GaP (100) (F$\bar{4}$3m), from the bulk band edges / ML-HSE06 hybrid DFT / conduction band minimum below the vacuum level 3.00 eV
Ti$_4$GaC$_2$Bi (P$\bar{6}$m2) / ML-r2SCAN meta-GGA / magnetic moment 0.000 μ_B/atom